amorphous Zr₀.₃₈La₀.₃₄Hf₀.₂₈O₁.₂₆N₀.₃₈ / ML-r2SCAN+rVV10 (remark: a learned potential made the glass) / energy of formation from the elements -3.23 eV per atom
amorphous Hf53Lu38Si9 oxide / ML-r2SCAN+rVV10 (remark: a learned potential made the glass) / energy of formation from the elements -3.69 eV per atom